Rough figures, taken from calculations and perturbed at random.

In the approximate hybrid DFT (HSE06) description of Pb in place of Ge or Si at the interface of Ge on Si(110) (1.59×10¹⁴ per cm²), the band offset shift (Ge − Si) is 0.0 eV.
Estimated lowest calculated energy vs. the NN pair (charge 0, separation 4.34 Å) for the F(O)–Mg(Al) pair in rhombohedral LaAlO3 (#167) (approximate DFT (r2SCAN)): about 0.15 eV.
Entry for interstitial fluorine at the interface of Si0.5Ge0.5 grown on (111)-oriented silicon (areal density 1.95 × 10¹⁴ cm⁻²) (remark: the alloy is an ordered stand-in): approximate DFT (r2SCAN) energy of segregation from the silicon interior to the interface = 0.0 eV.
With the approximate hybrid DFT (HSE06) functional, the solute partitioning energy from silicon into Si0.5Ge0.5 for interstitial lithium at the interface of Si0.5Ge0.5 grown on (001)-oriented silicon (areal density 1.69 × 10¹⁴ cm⁻²) (remark: the alloy is an ordered stand-in) works out to -0.2 eV.
Result for nickel interstitial migration in YF3 (#62, orthorhombic, q = 0), approximate hybrid DFT (HSE06) level, energy barrier for migration along [0 1 0]: 0.83 eV.
Method: approximate DFT (r2SCAN); property: segregation energy E_seg from the In0.5Al0.5As interior; structure: Sn replacing Al or In at the interface of In0.5Al0.5As grown on InP(001) (areal density 1.43 × 10¹⁴ cm⁻²); value: -0.03 eV.
Modelling AlInN2 (110) [Pmc21] [wurtzite (10-10)] grown on Ag2ZnSiO4 (010) [Pc] with approximate r2SCAN+rVV10 with HSE06 band edges, one finds that the electron barrier from Ag2ZnSiO4 into AlInN2 is about 0.56 eV.
This section concerns tellurium in silver at 800 K, whose ΔG_seg (bulk → GB) in approximate DFT (r2SCAN) is about -0.30 eV.
Modelling gold in copper at 450 K with approximate DFT (r2SCAN), one finds that the segregation energy at the most favorable site is about -0.50 eV.
We report the approximate hybrid DFT (HSE06) complex binding energy for n-type limit, E_F = E_c (> 0 is attractive) for Ge on Al's site next to Mg on Al's site in wurtzite AlN (P63mc) as 0.1 eV.
The lowest calculated energy vs. the NN pair (charge +3, separation 3.83 Å) obtained with approximate DFT (r2SCAN) for the Zr(In)–V(O) pair in bixbyite In2O3 is about -0.21 eV.
System: sample 11 of the contact of amorphous Ti0.50Si0.50 on silicon with Si replaced by Sb at plane 4, site 1 (4 Si neighbours); functional: approximate HSE06 with spin–orbit coupling; segregation energy relative to the bulk: 0.15 eV.
